These calculated values have been blurred a little, so none is exact.

We consider Si at the Hf position paired with F at the O position in monoclinic ordered Hf0.5Zr0.5O2 (Pc, long-range-ordered alloy) (remark: some electrons of F_O–Si_Hf(-2) may be the host's own; some electrons of F_O–Si_Hf(-3) may be the host's own), for which the approximate PBE0 E(2-/3-) - E_VBM is about 5.58 eV.
Using approximate r²SCAN (VASP, relaxed, force limit: 0.015, k points: 4, spin orbit: False), we find that the change in electron Schottky barrier height for a-Pt0.50Si0.50/Si (contact sample 1, dopant: Sb_Si, plane 4, site 1, NN: 4 Si) is -1.1 eV.
The value we adopt for the approximate HSE06 hybrid DFT E_CBM - E(-/2-) of an O vacancy paired with F at the O position in θ-Al2O3 (C2/m) (remark: at or just beyond a band edge in HSE06) is about -1.06 eV.
Evaluating the conduction-band offset (ZnSe minus In0.25Al0.75As0.25P0.75) for the interface of In0.25Al0.75As0.25P0.75 with ZnSe on GaAs(110) (remark: this method failed a lab check: barrier for electrons) with approximate HSE06 + SOC gives -0.3 eV.
With approximate r2SCAN meta-GGA, the band offset shift (Al0.5Ga0.5As − GaAs) for Fe replacing Al or Ga at the interface of Al0.5Ga0.5As grown on GaAs(001) (1.56×10¹⁴/cm²) is 0.02 eV.
Going by approximate r2SCAN meta-GGA, the lowest energy found at a separation of 4.61 Å relative to the nearest-neighbor pair (charge state +1) for Al on Ga's site next to Si on Ga's site in InGaZnO4 (P2/m, an ordered alloy) should be about -0.04 eV.
For a system consisting of O at the C position paired with a C-on-Si antisite in zinc-blende SiC, the approximate HSE06 hybrid DFT E_CBM - E(2+/+) is about 0.98 eV.
Turning to Ta on Hf's site in HfZrO4 (Pc, an ordered alloy) (remark: some electrons of Ta_Hf(-3) may be the host's own), the approximate HSE06 hybrid DFT E(-/3-) - E_VBM amounts to about 4.63 eV.
Using approximate HSE06 hybrid DFT, we find that the energy of the substitutional solute deep inside the Si region, relative to the primary interface site for Tl in place of Ge or Si at the interface of Ge on Si(110) (1.59×10¹⁴ per cm²) is about 0.4 eV.
For C migration by the vacancy mechanism in MgO (Fm-3m, rock-salt, on O's site, paired with a vacancy of O, charge -2), the maximum saddle-point energy of jumps in which the solute moves expected from approximate r2SCAN meta-GGA is about 4.8 eV.
Question: For B migration by the vacancy mechanism in Ge (Fd-3m, diamond-cubic, on Ge's site, paired with a vacancy of Ge, charge -1) (remark: At the lowest form or the saddle a carrier is only weakly bound, and spreads over much of the supercell), what is the maximum saddle-point energy of jumps in which the solute moves in approximate HSE06 hybrid DFT? Answer: about 2.6 eV.
